Surrogate-model predictions

orthorhombic disilicon dinitride oxide, F diffusing interstitially, charge state +1 by estimated DFT-r2SCAN => migration barrier 1.27 eV
cubic diamond (carbon), complex formed by a F interstitial defect and Be at a substitutional site by ML-predicted DFT-HSE06 => binding energy of the complex for n-type limit, E$_{F}$ = E$_{c}$ (positive = bound) -1.86 eV
IGZO (#10), complex formed by antisite Ga on the Zn sublattice and a Ba-for-In substitution, alloy in an ordered configuration by ML-estimated DFT-HSE06 => binding energy of the complex for (Ba$_{In}$-Ga$_{Zn}$)$^{••}$ from Ba$_{In}^{•}$ + Ga$_{Zn}^{•}$ (positive = bound) -0.15 eV
theta-aluminum oxide, complex formed by a P-for-O substitution and a B-for-Al substitution by ML-estimated DFT-HSE06 (remark: shallow levels aren't counted) => (6+/4+) defect level above the top of the valence band 0.07 eV
β-silicon nitride (#176), complex formed by a Be-for-Si substitution and an Al-for-Si substitution by ML-DFT-HSE06 => binding energy of the complex for (Al$_{Si}$-Be$_{Si}$)$^{•}$ from Al$_{Si}^{×}$ + Be$_{Si}^{×}$ + h⁺ (positive = bound) 0.68 eV
alpha-quartz silica, complex formed by antisite Si on the O sublattice and a Se-for-O substitution by ML-DFT-HSE06 => binding energy of the complex for (Se$_{O}$-Si$_{O}$)$^{••}$ from Se$_{O}^{×}$ + Si$_{O}^{••}$ (positive = bound) 2.16 eV
wurtzite GaN (P63mc), Mg on Ga's site next to Zr on Ga's site by surrogate DFT-HSE06 => binding energy of the complex for (Mg$_{Ga}$-Zr$_{Ga}$)$^{×}$ from Mg$_{Ga}$′ + Zr$_{Ga}^{•}$ (positive = bound) 0.54 eV
zinc-blende GaP (F-43m), Li on Ga's site next to interstitial N by ML-predicted DFT-HSE06 (remark: shallow levels aren't counted) => (2−/3−) defect level above the top of the valence band 2.18 eV
wurtzite aluminum nitride (#186), complex formed by interstitial N and a Co interstitial defect by ML-estimated DFT-HSE06 => binding energy of the complex for p-type limit, E$_{F}$ = E$_{v}$ (positive = bound) -1.32 eV
rhombohedral LaAlO3 (R-3c), Ca on Al's site next to Sn on Al's site by ML-DFT-HSE06 (remark: shallow levels aren't counted) => (2+/+) defect level above the top of the valence band 0.37 eV
hafnia (#29), complex formed by a F-for-O substitution and an As-for-O substitution by ML-predicted DFT-HSE06 => binding energy of the complex for (As$_{O}$-F$_{O}$)′′ from As$_{O}$′ + F$_{O}$′ (positive = bound) 0.59 eV
monoclinic zirconium dioxide, complex formed by an As-for-O substitution and an Al-for-Zr substitution by ML-estimated DFT-HSE06 => binding energy of the complex for (Al$_{Zr}$-As$_{O}$)$^{••••••}$ from Al$_{Zr}$′ + As$_{O}^{•••••••}$ (positive = bound) 3.53 eV
A-type lanthana, complex formed by a Be interstitial defect and a Na-for-La substitution by surrogate DFT-HSE06 => binding energy of the complex for (Na$_{La}$-Be$_{i}$)$^{×}$ from Na$_{La}$′′ + Be$_{i}^{••}$ (positive = bound) 1.19 eV
cubic gallium arsenide, complex formed by a F-for-As substitution and a C-for-Ga substitution by ML-predicted DFT-HSE06 => binding energy of the complex for (C$_{Ga}$-F$_{As}$)$^{••}$ from C$_{Ga}^{•}$ + F$_{As}^{•}$ (positive = bound) 0.99 eV
HfZrO4 (Pc), Ga on Hf's site next to Re on Zr's site, an ordered alloy by estimated DFT-HSE06 (remark: shallow levels aren't counted) => (4−/5−) defect level above the top of the valence band 5.52 eV
fcc rhodium metal, vacancy-mediated P diffusion on the Rh sublattice by ML-estimated DFT-r2SCAN => migration barrier 1.13 eV
diamond-cubic silicon, Sb diffusing interstitially, charge state 0 by ML-DFT-r2SCAN => migration barrier 0.75 eV
cubic aluminum arsenide, complex formed by a Zr-for-Al substitution and an O-for-As substitution by ML-estimated DFT-HSE06 (remark: shallow levels aren't counted) => (0/−) defect level above the top of the valence band 1.96 eV
zinc-blende Si$_{0.5}$Ge$_{0.5}$ (#216), complex formed by a Na interstitial defect and a Sn-for-Si substitution, alloy in an ordered configuration by surrogate DFT-HSE06 => binding energy of the complex for (Sn$_{Si}$-Na$_{i}$)$^{•}$ from Sn$_{Si}^{×}$ + Na$_{i}^{•}$ (positive = bound) 0.1 eV
monoclinic gallium(III) oxide, complex formed by a Te-for-O substitution and a Sr-for-Ga substitution by ML-predicted DFT-HSE06 => binding energy of the complex for (Sr$_{Ga}$-Te$_{O}$)$^{•••}$ from Sr$_{Ga}$′ + Te$_{O}^{••••}$ (positive = bound) 2.42 eV
4H-silicon carbide, vacancy-mediated Zr diffusion on the C sublattice, charge state -1 by estimated DFT-r2SCAN => migration barrier 4.16 eV
h-boron nitride, complex formed by an Y-for-B substitution and a Mg-for-B substitution by estimated DFT-HSE06 => binding energy of the complex for (Mg$_{B}$-Y$_{B}$)$^{•}$ from Mg$_{B}^{•}$ + Y$_{B}^{×}$ (positive = bound) 1.84 eV
ZnTe (F-43m), Cl on Te's site next to Ge on Zn's site by estimated DFT-HSE06 (remark: shallow levels aren't counted) => (3+/+) defect level below the bottom of the conduction band 2.05 eV
cubic yttria, complex formed by a missing O atom and a Li-for-Y substitution by ML-estimated DFT-HSE06 (remark: shallow levels aren't counted) => (+/0) defect level above the top of the valence band 0.85 eV
fluorite calcium fluoride, complex formed by a N-for-F substitution and a Ga-for-Ca substitution by ML-estimated DFT-HSE06 => binding energy of the complex for (Ga$_{Ca}$-N$_{F}$)$^{•••}$ from Ga$_{Ca}^{•}$ + N$_{F}^{••}$ (positive = bound) 0.33 eV
Cu2O (Pn-3m), Na on Cu's site next to interstitial H by estimated DFT-HSE06 => binding energy of the complex for (Na$_{Cu}$-H$_{i}$)′ from Na$_{Cu}^{×}$ + H$_{i}$′ (positive = bound) 0.24 eV
zinc-blende gallium antimonide, Ta diffusing interstitially, charge state +3 by estimated DFT-HSE06 => migration barrier 1.51 eV
alpha-quartz germania, complex formed by a Ca-for-Ge substitution and an Al-for-Ge substitution by ML-DFT-HSE06 (remark: shallow levels aren't counted) => (−/2−) defect level above the top of the valence band 3.1 eV
wurtzite zinc oxide, complex formed by a Li interstitial defect and a Ta-for-Zn substitution by estimated DFT-HSE06 (remark: shallow levels aren't counted) => (3+/2+) defect level below the bottom of the conduction band 0.81 eV
CdTe (F-43m), Ta migration by the vacancy mechanism, zinc-blende, on Cd's site, paired with a vacancy of Cd, charge +1 by ML-predicted DFT-r2SCAN => migration barrier 1.52 eV
cassiterite (tin dioxide), complex formed by an Y-for-Sn substitution and a C-for-O substitution by ML-predicted DFT-HSE06 (remark: shallow levels aren't counted) => (5+/3+) defect level below the bottom of the conduction band 1.02 eV
α-germanium, complex formed by W at a substitutional site and Al at a substitutional site by estimated DFT-HSE06 => binding energy of the complex for neutral pair from neutral constituents (positive = bound) 1.09 eV